# Approximate values from a learned model for known or invented materials (not first-principles results)

When Cu2SnTe3 (Cmc2_1, No. 36) is calculated with ML-r2SCAN, the formation energy per atom is -0.2 eV atom⁻¹. We ran ML-r2SCAN on the (10-1) surface of Li2Mn2GaSe5 (C2) and found that its specific surface energy is 0.4 J/m². We ran ML-r2SCAN+rVV10 on Tl4Sb3PuTe8 (R3, No. 146) and found that its formation energy per atom is -0.4 eV atom⁻¹. When CaAsReO5 (P2_1/c, No. 14) is calculated with ML-r2SCAN+U, the predicted VBM–CBM gap is 1.3 eV. When VRh/β-Ga2O3 (100) is calculated with ML-r2SCAN with HSE06 band edges (remark: this method failed a lab check), the Schottky barrier to the conduction band is 0.4 eV. We ran ML-r2SCAN+rVV10 on glassy Si0.56Al0.27Sr0.17OxNy (N/(N+O) = 0.1) (remark: a learned potential made the glass) and found that its density is 2.9 g cm⁻³. We ran ML-r2SCAN with HSE06 band edges on Sr on Ag's site in Ag2Ti4O9 (C2/m) (remark: further charges may be stable) and found that its (0/+) thermodynamic transition level above the valence band edge is 2.8 eV. We ran ML-r2SCAN+rVV10 with HSE06 band edges on Li2O (111) (antifluorite structure) with a Ca (001) overlayer and found that its Schottky barrier to the conduction band is 3.3 eV. When Ca2RuGa (R3m, No. 160) is calculated with ML-r2SCAN+rVV10, the plasma energy is 3.7 eV. When C4H8CuF2N2O2(011) surface (P2_1/c, No. 14) is calculated with ML-r2SCAN+rVV10, the specific surface energy is 0.2 J/m². When NaGdMgO4(100) surface (P4/nmm, No. 129) is calculated with ML-r2SCAN, the ionization potential (IP) is 4.3 eV. When cubic ScPt3 (100) deposited on tetragonal Ba2CaWO6 (112) is calculated with ML-r2SCAN+rVV10 with HSE06 band edges (remark: this method failed a lab check), the Schottky barrier to the conduction band is 0.7 eV. When Cr and V on each other's sites in CrVF8 (C2/m) (charge: 0) is calculated with ML-r2SCAN+U, the formation energy of a close antisite pair is 1.0 eV. When Cu migration by the vacancy mechanism in Cu2SbTe2 (P63/mmc) (path: the easiest) is calculated with ML-r2SCAN+rVV10 on a learned potential's paths, the activation barrier for hopping is 0.8 eV. When H35C29N3O6 (P-1, No. 2) is calculated with ML-r2SCAN+rVV10, the me* is 13 m_0. When NaLi6BiO6 (R-3m) is calculated with ML-HSEsol, the predicted VBM–CBM gap is 3.4 eV.